Rough figures, taken from calculations and perturbed at random

Q: What does approximate HSE06 give for a substitutional nitrogen impurity at the oxygen site (N_{O}) in beta-gallium oxide (space group C2/m)?
A: The charge-state transition level (0/-) under the CBM is 1.88 eV.

Task: estimate the approximate HSE06 result for a substitutional carbon impurity at the oxygen site complexed with a substitutional lanthanum impurity at the hafnium site (C_{O}–La_{Hf}) in ordered Hf₀.₅Zr₀.₅O₂ (space group Pc) (long-range-ordered alloy).
Answer: charge-state transition level (-/3-) referenced to the VBM 3.72 eV

Q: What does approximate HSE06 give for substitutional aluminum complexed with substitutional indium (Al_{Si}–In_{Si}) in silicon (Si)?
A: The charge-state transition level (0/-) referenced to the VBM is 0.83 eV.

Task: estimate the approximate HSE06 result for a substitutional boron impurity at the germanium site complexed with a substitutional phosphorus impurity at the silicon site (B_{Ge}–P_{Si}) in zinc-blende Si₀.₅Ge₀.₅ (space group F4̄3m) (long-range-ordered alloy) (remark: P_Si(+1) can rearrange into a lower defect).
Answer: binding energy for neutral defects (positive if bound) 1.27 eV

Task: estimate the approximate HSE06 result for a substitutional aluminum impurity at the boron site complexed with a substitutional carbon impurity at the boron site (Al_{B}–C_{B}) in hexagonal boron nitride.
Answer: binding energy for Al_{B} (q = 0) + C_{B} (q = +1) -> (Al_{B}–C_{B}) (q = +1) (positive if bound) 0.72 eV

Task: estimate the approximate HSE06 result for a substitutional beryllium impurity at the gallium site complexed with a substitutional calcium impurity at the gallium site (Be_{Ga}–Ca_{Ga}) in gallium nitride (GaN).
Answer: charge-state transition level (0/-) referenced to the VBM 1.3 eV

Q: What does approximate HSE06 give for a substitutional silicon impurity at the indium site complexed with an indium vacancy (Si_{In}–V_{In}) in cubic indium oxide?
A: The binding energy for Si_{In} (q = +1) + V_{In} (q = -3) -> (Si_{In}–V_{In}) (q = -2) (positive if bound) is 1.92 eV.

Task: estimate the approximate HSE06 result for a substitutional strontium impurity at the hafnium site complexed with a substitutional strontium impurity at the hafnium site (Sr_{Hf}–Sr_{Hf}) in baddeleyite-type hafnium oxide.
Answer: binding energy for Fermi level in the middle of the gap (positive if bound) -0.81 eV

Q: What does approximate r2SCAN give for N migration by the vacancy mechanism in SrTiO3 (space group I4/mcm) (tetragonal, on O's site, paired with a vacancy of O, charge +1) (remark: The test that the top is a first-order saddle didn't settle)?
A: The 3D migration barrier is 1.2 eV.

Task: estimate the approximate HSE06 result for substitutional germanium complexed with substitutional tin (Ge_{C}–Sn_{C}) in cubic diamond (carbon) (remark: Ge_C–Sn_C(0) may not be converged).
Answer: binding energy for Ge_{C} (q = 0) + Sn_{C} (q = 0) -> (Ge_{C}–Sn_{C}) (q = 0) (positive if bound) -3.94 eV

Q: What does approximate HSE06 give for a substitutional hafnium impurity at the aluminum site complexed with an aluminum vacancy (Hf_{Al}–V_{Al}) in aluminum nitride (AlN) (remark: v_Al can rearrange into a lower defect)?
A: The binding energy for Hf_{Al} (q = +1) + V_{Al} (q = -2) -> (Hf_{Al}–V_{Al}) (q = -1) (positive if bound) is 1.86 eV.

Task: estimate the approximate HSE06 result for a substitutional aluminum impurity at the zinc site complexed with an oxygen vacancy (Al_{Zn}–V_{O}) in IGZO (InGaZnO₄) (space group P2/m) (long-range-ordered alloy).
Answer: binding energy for Al_{Zn} (q = +1) + V_{O} (q = +2) -> (Al_{Zn}–V_{O}) (q = +3) (positive if bound) -0.83 eV

Q: What does approximate HSE06 give for a substitutional magnesium impurity at the silicon site complexed with a substitutional magnesium impurity at the silicon site (Mg_{Si}–Mg_{Si}) in alpha-quartz silica (space group P3₂21) (remark: Mg_Si–Mg_Si(-3) may not be converged; Mg_Si–Mg_Si can rearrange into a lower defect)?
A: The charge-state transition level (2-/3-) referenced to the VBM is 4.62 eV.

Task: estimate the approximate HSE06 result for a substitutional rhenium impurity at the tungsten site complexed with the hydrogen interstitial (Re_{W}–Hᵢ) in 2H-tungsten diselenide.
Answer: charge-state transition level (+/0) under the CBM 0.69 eV

Task: estimate the approximate HSE06 result for a substitutional aluminum impurity at the silicon site complexed with a substitutional chlorine impurity at the carbon site (Al_{Si}–Cl_{C}) in 4H-silicon carbide (space group P6₃mc).
Answer: binding energy for Fermi level at the valence band maximum (positive if bound) 2.05 eV

Task: estimate the approximate HSE06 result for a substitutional aluminum impurity at the titanium site complexed with a substitutional magnesium impurity at the titanium site (Al_{Ti}–Mg_{Ti}) in anatase titanium dioxide.
Answer: binding energy for Al_{Ti} (q = -1) + Mg_{Ti} (q = -2) -> (Al_{Ti}–Mg_{Ti}) (q = -3) (positive if bound) 0.38 eV

Q: What does approximate HSE06 give for a substitutional magnesium impurity at the scandium site complexed with a substitutional nitrogen impurity at the oxygen site (Mg_{Sc}–N_{O}) in cubic scandium oxide (space group Ia3̄)?
A: The charge-state transition level (-/2-) referenced to the VBM is 2.85 eV.

Q: What does approximate HSE06 give for a substitutional carbon impurity at the oxygen site complexed with an oxygen vacancy (C_{O}–V_{O}) in monoclinic zirconia (space group P2₁/c) (remark: C_O–v_O(+6) may not be converged; the host may rearrange around C_O(+4))?
A: The binding energy for C_{O} (q = +4) + V_{O} (q = +2) -> (C_{O}–V_{O}) (q = +6) (positive if bound) is -0.11 eV.

Q: What does approximate HSE06 give for a substitutional beryllium impurity at the aluminum site complexed with a substitutional oxygen impurity at the arsenic site (Be_{Al}–O_{As}) in aluminum arsenide (AlAs)?
A: The binding energy for Be_{Al} (q = -1) + O_{As} (q = +1) -> (Be_{Al}–O_{As}) (q = 0) (positive if bound) is 1.34 eV.

Q: What does approximate HSE06 give for a substitutional magnesium impurity at the gallium site complexed with a substitutional oxygen impurity at the phosphorus site (Mg_{Ga}–O_{P}) in gallium phosphide (GaP)?
A: The charge-state transition level (0/-) referenced to the VBM is 1.44 eV.

Task: estimate the approximate HSE06 result for the selenium–vacancy pair moving on the arsenic sublattice in gallium arsenide (GaAs) (2+ charge state) (remark: The guest and the vacancy have formal charges of one sign, so they may repel, and be kept together only by the definition).
Answer: 3D migration barrier 2.23 eV

Q: What does approximate HSE06 give for a substitutional carbon impurity at the nitrogen site complexed with a substitutional carbon impurity at the silicon site (C_{N}–C_{Si}) in β-silicon nitride?
A: The binding energy for C_{N} (q = -1) + C_{Si} (q = 0) -> (C_{N}–C_{Si}) (q = -1) (positive if bound) is 0.73 eV.

Q: What does approximate HSE06 give for a substitutional fluorine impurity at the oxygen site complexed with a substitutional gallium impurity at the zinc site (F_{O}–Ga_{Zn}) in zinc oxide (ZnO)?
A: The binding energy for F_{O} (q = +1) + Ga_{Zn} (q = +1) -> (F_{O}–Ga_{Zn}) (q = +2) (positive if bound) is -1.42 eV.

Task: estimate the approximate r2SCAN result for Ge migration by the interstitial mechanism in HfSiO4 (space group I41/amd) (zircon-type, charge 0) (remark: The lowest form's or the saddle's largest moves, in the smaller cell and then in HSE06, add up to over 0.8 Å, so HSE06's value is less sure).
Answer: migration barrier along [0 0 1] 0.27 eV